Estimates from a network trained on simulations for materials that may not exist (not first-principles results)

Formula, Space group, Case, Theory, Tensile surface stress averaged over directions [N/m]
In2Y, P63/mmc, (10-10) surface, ML-r2SCAN+rVV10, 1.65